# Predictions of a model fitted to DFT for possibly hypothetical materials (not calculations)

When Hf2AlFe18Pt2Rh (P4mm) is calculated with ML-r2SCAN, the volume-specific absorption cross-section σ_abs/V of a small sphere in H₂O (400–700 nm) is 14.3 μm²/μm³.

When Y3CuGa3 (C2/m) is calculated with ML-r2SCAN, the volume-specific absorption cross-section σ_abs/V of a small sphere in H₂O (400–700 nm) is 21.2 μm²/μm³.

When VNb6Ga (Pm-3) is calculated with ML-r2SCAN, the volume-specific absorption cross-section σ_abs/V of a small sphere in H₂O (400–700 nm) is 11.6 μm²/μm³.

When TcPdAl2 (P4/mmm) is calculated with ML-r2SCAN, the volume-specific absorption cross-section σ_abs/V of a small sphere in H₂O (400–700 nm) is 17.4 μm²/μm³.

When SrCrCa2Ga2 (P-3m1) is calculated with ML-r2SCAN, the volume-specific absorption cross-section σ_abs/V of a small sphere in H₂O (400–700 nm) is 25.4 μm²/μm³.

We ran ML-r2SCAN on Y6AlFeSn6 (P4/mmm) and found that its volume-specific absorption cross-section σ_abs/V of a small sphere in H₂O (400–700 nm) is 14.2 μm²/μm³.

We ran ML-r2SCAN on Zr4NiC3 (P63/mmc) and found that its volume-specific absorption cross-section σ_abs/V of a small sphere in H₂O (400–700 nm) is 15.0 μm²/μm³.

When Ti2NbCr (P4/mmm) is calculated with ML-r2SCAN, the volume-specific absorption cross-section σ_abs/V of a small sphere in H₂O (400–700 nm) is 12.3 μm²/μm³.

We ran ML-r2SCAN on CePdIn (P-62m) and found that its volume-specific absorption cross-section σ_abs/V of a small sphere in H₂O (400–700 nm) is 18.6 μm²/μm³.

When Ca2Ni3CuAs4 (P-4m2) is calculated with ML-r2SCAN, the volume-specific absorption cross-section σ_abs/V of a small sphere in H₂O (400–700 nm) is 23.8 μm²/μm³.

When Co7Ni2 (P-31m) is calculated with ML-r2SCAN, the volume-specific absorption cross-section σ_abs/V of a small sphere in H₂O (400–700 nm) is 13.8 μm²/μm³.

When Sr5Ca7La3Ni2 (Ima2) is calculated with ML-r2SCAN, the volume-specific absorption cross-section σ_abs/V of a small sphere in H₂O (400–700 nm) is 46.6 μm²/μm³.